These calculated values have been blurred a little, so none is exact

m-HfO2, Zr_Hf–Vac_O by approximate hybrid DFT (HSE06) → trap level Et − Ev (+/0) 3.69 eV
HfZrO4 (Pc), Al on Hf's site next to Ga on Hf's site, an ordered alloy by approximate hybrid DFT (HSE06) (remark: the host may rearrange around Al_Hf–Ga_Hf(0)) → trap level Et − Ev (0/2-) 1.55 eV